# Machine-learning estimates for possibly hypothetical materials (not calculations)

La1 O15 W4 Yb1 in P2₁/c by ML-r2SCAN meta-GGA → mh 17.2 m_0
Be3I4Cl2 in P42/mnm by ML-r2SCAN+rVV10, averaged at 300 K → average effective mass of holes 2.31 m_0
Ge1 La2 N4 Sr1 in Cmcm by ML-r2SCAN meta-GGA → mh 1.74 m_0
As3 Si2 Sr2 in C2/m by ML-HSE06 with spin-orbit coupling where it matters, averaged at 300 K, over all directions → average hole effective mass (HSE06) 0.55 m_0
Bi1 F10 Fe1 Hf1 K2 in C2 by ML-r2SCAN meta-GGA → mh 43 m_0
K2NF7 in P-1 by ML-r2SCAN meta-GGA → mh 19.6 m_0
Cr3 O9 Sc1 in Cc by ML-r2SCAN+U → mh 10.3 m_0
In1 Lu1 S3 in Cmc2₁ by ML-HSE06 with spin-orbit coupling where it matters, averaged at 300 K, over all directions → average hole effective mass (HSE06) 0.86 m_0
H2 Te1 Th1 in Pmmn by ML-r2SCAN meta-GGA → mh 0.45 m_0
Co1 La3 O10 Zr2 in P1 by ML-r2SCAN meta-GGA → mh 9.8 m_0
Al2Se2S in I41md by ML-r2SCAN+rVV10 → mh 1.38 m_0
Li2 Mn1 O6 Te1 in C2 by ML-r2SCAN+U → mh 5.7 m_0
Fe2 O5 Ru1 in P2₁/c by ML-r2SCAN meta-GGA → mh 3.7 m_0
Fr8Mn3Po8Pd in P2/m by ML-r2SCAN+rVV10 → mh 2.13 m_0
As3 Ca6 Sb1 Te3 Zn3 in Cmmm by ML-r2SCAN+rVV10 → mh 0.40 m_0
Al2 In4 S9 in P6₃cm by ML-r2SCAN+rVV10 → mh 2.38 m_0